ML-r2SCAN+rVV10 with HSE06 band edges gives P on S's site in ErAgS2 (space group I41md) (remark: further charges may be stable; 4f levels left out) a (0/+1) defect level above the top of the valence band of 0.15 eV.

ML-PBE0 predicts that Sc_Al in alumina (Al2O3) (space group R-3c, #167) (remark: further charges may be stable) has a (0/+1) defect level above the top of the valence band of 0.85 eV.

ML-HSE gives I_Se in arsenic triselenide (As2Se3) (space group P21/c, #14) (remark: further charges may be stable) a (0/+1) defect level above the top of the valence band of 1.30 eV.

ML-r2SCAN with HSE06 band edges gives Se on P's site in LiWIn26P26 (space group Cm) (remark: further charges may be stable) a (0/+1) defect level above the top of the valence band of 0.82 eV.

ML-r2SCAN with HSE06 band edges gives V_Se in Mg4P6N12Se (space group I-43m, #217) (remark: further charges may be stable) a (0/+1) defect level above the top of the valence band of 2.66 eV.

ML-r2SCAN with HSE06 band edges predicts that Cr on Al's site in Ca3Al2Si3O12 (space group Ia-3d) (remark: further charges may be stable) has a (0/+1) defect level above the top of the valence band of 1.74 eV.

ML-r2SCAN with HSE06 band edges gives La_Sr in Sr2ScNO6 (space group P21/c, #14) (remark: further charges may be stable) a (0/+1) defect level above the top of the valence band of 3.31 eV.

ML-r2SCAN with HSE06 band edges predicts that Mg on Cu's site in Cu2Al2TeS3 (space group C2) (remark: further charges may be stable) has a (0/+1) defect level above the top of the valence band of 2.27 eV.

ML-DD-RSH-CAM gives Hf_Al in MgAl2C2 (space group P-3m1, #164) (remark: further charges may be stable) a (0/+1) defect level above the top of the valence band of 2.51 eV.

ML-HSE gives Eu on Sr's site in Sr3GeO5 (space group P4/ncc) (remark: further charges may be stable) a (0/+1) defect level above the top of the valence band of 2.49 eV.

ML-DD-RSH-CAM predicts that B_H in C6H4BrClO (space group P21/c, #14) (remark: further charges may be stable) has a (0/+1) defect level above the top of the valence band of 1.69 eV.

ML-r2SCAN+rVV10 with HSE06 band edges gives C_N in nitrogen (N) (space group P-1, #2) (remark: further charges may be stable) a (0/+1) defect level above the top of the valence band of 1.44 eV.

ML-HSE predicts that Hf vacancy in HfU2Te2MoO15 (space group P2) (remark: further charges may be stable) has a (0/+1) defect level above the top of the valence band of 1.03 eV.

ML-DD-RSH-CAM gives interstitial Au in TlHCO2 (space group Pnna) (remark: further charges may be stable) a (0/+1) defect level above the top of the valence band of 3.67 eV.

ML-HSE predicts that S on Mg's site in Pb4MgS5 (space group I4/m) (remark: further charges may be stable) has a (0/+1) defect level above the top of the valence band of 0.10 eV.

ML-r2SCAN with HSE06 band edges gives La_Ba in Ba5TeS4 (space group C2/m, #12) (remark: further charges may be stable) a (0/+1) defect level above the top of the valence band of 2.48 eV.

ML-HSE gives Re_i in tin dioxide (SnO2) (space group Pbcn, #60) (remark: further charges may be stable) a (0/+1) defect level above the top of the valence band of 2.98 eV.

ML-r2SCAN+rVV10 with HSE06 band edges predicts that Sb_i in K6Na3InSb4 (space group P63/mmc, #194) (remark: further charges may be stable) has a (0/+1) defect level above the top of the valence band of 0.40 eV.

ML-r2SCAN+rVV10 with HSE06 band edges predicts that a Sm substitutional on Mg in Mg2CdZnSe4 (space group I-42m) (remark: further charges may be stable; 4f levels left out) has a (0/+1) defect level above the top of the valence band of 2.65 eV.

ML-r2SCAN+rVV10 with HSE06 band edges gives F_S in KTbS2 (space group R-3m, #166) (remark: further charges may be stable; 4f levels left out) a (0/+1) defect level above the top of the valence band of 3.14 eV.

ML-DD-RSH-CAM predicts that F_Se in BiRuSe (space group P21/c, #14) (remark: further charges may be stable) has a (0/+1) defect level above the top of the valence band of 0.41 eV.

ML-r2SCAN+rVV10 with HSE06 band edges predicts that Ba_S in beta-NaFeO2-type lithium thiogallate (remark: further charges may be stable) has a (0/+1) defect level above the top of the valence band of 2.62 eV.

ML-r2SCAN with HSE06 band edges gives As_S in Mg9GaB6Se2S18 (space group Pnma, #62) (remark: further charges may be stable) a (0/+1) defect level above the top of the valence band of 0.53 eV.

ML-HSE gives Ag_i in KAgO (space group I4/mmm, #139) (remark: further charges may be stable) a (0/+1) defect level above the top of the valence band of 0.69 eV.